A fitted model's guesses for possibly hypothetical materials.

ZrTaN₂ in R3̄m / ML-PBEsol + SOC / electrical resistivity at 300 K 16.7 micro-ohm cm